Machine-learning estimates, not calculations

Task: estimate the ML-predicted HSE06 result for a Mo–Ga defect pair (Mo_Ti–Ga_Ti) in rutile TiO₂.
Answer: binding energy (positive if they attract) (Ga_Ti(-1) + Mo_Ti(+1) → Ga_Ti–Mo_Ti(0)) 0.14 eV

Task: estimate the ML-estimated HSE06 result for a P–Mg defect pair (P_O–Mg_Sn) in α-SnO (space group #129).
Answer: binding energy (positive if they attract) (between neutral defects) 0.52 eV

Task: estimate the ML-estimated HSE06 result for a Re–Re defect pair (Re_W–Re_W) in 2H-WSe₂.
Answer: binding energy (positive if they attract) (Fermi level at mid-gap) -0.24 eV

Task: estimate the ML-estimated HSE06 result for a Cl–Ag defect pair (Cl_O–Ag_Al) in alpha-Al₂O₃.
Answer: binding energy (positive if they attract) (Ag_Al(-2) + Cl_O(+1) → Ag_Al–Cl_O(-1)) 1.67 eV

Q: What does estimated HSE06 give for Ga on O's site next to Mg on Zr's site in monoclinic ZrO2 (space group P21/c)?
A: The binding energy (positive if they attract) (Ga_O(-2) + Mg_Zr(-2) → Ga_O–Mg_Zr(-4)) is -0.59 eV.

Task: estimate the ML-HSE06 result for a Fe–Be defect pair (Feᵢ–Beᵢ) in Si.
Answer: binding energy (positive if they attract) (Be_i(+1) + Fe_i(+1) → Be_i–Fe_i(+2)) 0.3 eV

Q: What does ML-estimated HSE06 give for a Si–Si defect pair (Si_O–Si_La) in A-type La₂O₃?
A: The binding energy (positive if they attract) (between neutral defects) is 3.22 eV.

Task: estimate the ML-estimated HSE06 result for Zr on Al's site next to interstitial Co in wurtzite AlN (space group P63mc).
Answer: binding energy (positive if they attract) (between neutral defects) 1.15 eV

Q: What does ML-HSE06 give for a K–Zn defect pair (Kᵢ–Zn_Si) in alpha-quartz SiO₂ (space group #154)?
A: The binding energy (positive if they attract) (Zn_Si(-2) + K_i(+1) → Zn_Si–K_i(-1)) is 2.65 eV.

Task: estimate the surrogate HSE06 result for a Sc–N defect pair (Sc_Hf–N_O) in baddeleyite-type HfO₂.
Answer: binding energy (positive if they attract) (between neutral defects) 1.64 eV

Q: What does ML-HSE06 give for a Cd–C defect pair (Cd_Si–C_Si) in β-Si₃N₄ (space group #176)?
A: The binding energy (positive if they attract) (C_Si(+1) + Cd_Si(0) → C_Si–Cd_Si(+1)) is 1.37 eV.

Task: estimate the surrogate HSE06 result for a Na–C defect pair (Na_Si–C_Si) in 4H-SiC (space group #186).
Answer: binding energy (positive if they attract) (C_Si(0) + Na_Si(+1) → C_Si–Na_Si(+1)) 1.01 eV

Q: What does surrogate HSE06 give for a W–B defect pair (W_C–B_C) in diamond (C)?
A: The binding energy (positive if they attract) (B_C(-1) + W_C(+1) → B_C–W_C(0)) is 1.57 eV.

Task: estimate the estimated HSE06 result for a Fe–Ca defect pair (Feᵢ–Ca_Ga) in GaN.
Answer: binding energy (positive if they attract) (Ca_Ga(-1) + Fe_i(+2) → Ca_Ga–Fe_i(+1)) 1.47 eV

Task: estimate the ML-predicted HSE06 result for Ca on Ga's site next to Sc on Ga's site in beta-Ga2O3 (space group C2/m).
Answer: binding energy (positive if they attract) (Ca_Ga(-1) + Sc_Ga(0) → Ca_Ga–Sc_Ga(-1)) 0.05 eV

Q: What does ML-estimated HSE06 give for Cu on Hf's site next to N on O's site in HfSiO4 (space group I41/amd)?
A: The binding energy (positive if they attract) (Fermi level at the conduction band's bottom) is -1.15 eV.

Task: estimate the ML-estimated HSE06 result for a P–C defect pair (P_Cd–C_Te) in CdTe.
Answer: binding energy (positive if they attract) (between neutral defects) 1.37 eV

Task: estimate the ML-HSE06 result for a La–Ga defect pair (La_Hf–Ga_Hf) in ordered Hf₀.₅Zr₀.₅O₂ (space group #7) (atomically ordered alloy).
Answer: binding energy (positive if they attract) (Ga_Hf(+1) + La_Hf(+1) → Ga_Hf–La_Hf(+2)) 1.06 eV

Q: What does estimated HSE06 give for a Se–C defect pair (Se_Ge–C_Ge) in Ge?
A: The binding energy (positive if they attract) (between neutral defects) is 0.44 eV.

Task: estimate the ML-estimated HSE06 result for a Ni–Ga defect pair (Niᵢ–Ga_Sn) in tetragonal rutile SnO₂.
Answer: binding energy (positive if they attract) (Ga_Sn(-1) + Ni_i(+2) → Ga_Sn–Ni_i(+1)) 1.47 eV

Q: What does ML-predicted HSE06 give for an Y–Ta defect pair (Y_W–Ta_W) in tungstenite (WS₂) (space group #194)?
A: The binding energy (positive if they attract) (Ta_W(-1) + Y_W(-1) → Ta_W–Y_W(-2)) is -0.55 eV.

Task: estimate the ML-predicted HSE06 result for a Ni–Cd defect pair (Ni_B–Cd_B) in cubic BAs.
Answer: binding energy (positive if they attract) (Cd_B(-1) + Ni_B(0) → Cd_B–Ni_B(-1)) 0.16 eV

Q: What does estimated HSE06 give for a Mg–Ga defect pair (Mg_B–Ga_B) in c-BN?
A: The binding energy (positive if they attract) (Fermi level at the valence band's top) is 0.36 eV.

Q: What does ML-HSE06 give for a Ta–Sb defect pair (Ta_In–Sb_In) in bixbyite In₂O₃ (space group #206)?
A: The binding energy (positive if they attract) (Sb_In(+2) + Ta_In(+2) + e⁻ → Sb_In–Ta_In(+3)) is -0.93 eV.

Task: estimate the ML-predicted HSE06 result for a Mo–Mg defect pair (Mo_In–Mg_In) in InP.
Answer: binding energy (positive if they attract) (Mg_In(-1) + Mo_In(+2) → Mg_In–Mo_In(+1)) 0.54 eV

Q: What does ML-predicted HSE06 give for N on S's site next to interstitial C in 2H-MoS2 (space group P63/mmc)?
A: The binding energy (positive if they attract) (N_S(-1) + C_i(0) → N_S–C_i(-1)) is 1.6 eV.

Task: estimate the ML-predicted HSE06 result for Cl on O's site next to Hf on La's site in rhombohedral LaAlO3 (space group R-3c).
Answer: binding energy (positive if they attract) (Cl_O(+1) + Hf_La(0) → Cl_O–Hf_La(+1)) 0.4 eV

Task: estimate the ML-predicted HSE06 result for a Ta–Ca defect pair (Ta_Al–Ca_Al) in AlAs.
Answer: binding energy (positive if they attract) (Ca_Al(-1) + Ta_Al(0) → Ca_Al–Ta_Al(-1)) 0.12 eV

Task: estimate the ML-estimated HSE06 result for a Sr–Sn defect pair (Sr_Ga–Sn_In) in CuAu-I ordered In₀.₅Ga₀.₅As (space group #115) (atomically ordered alloy).
Answer: binding energy (positive if they attract) (Fermi level at the valence band's top) 0.3 eV